Estimates, from a fitted model

compound | ML-estimated melting point T_m [K]
K2Ni5 1057
NaSmF4 1192
Hf4Rb5F21 959
Cs2H5F7 327
TiTl 1483
Au13Tl9 754
NaClF4 353
K2Ga12O19 1816
dichlorine tetroxide 222
RuPr3Br3 1296
HoS0.891Se0.099O0.006 (Fm-3m, No. 225) 2447
Zn3Gd2H12 804
Pm-3m SrIn 1148
BiMn2 1086
CeNa8O6 1287
Ga2LuY2 1553
EuCo 1055
antimony pentafluoride 374
Pd2K 1260
C0.985Ta1.9Zr0.1 3296
Pr4Si3Ge6 1363
Zn0.5Ca0.5O 1925
PbCo2Zr 1588
POBr 394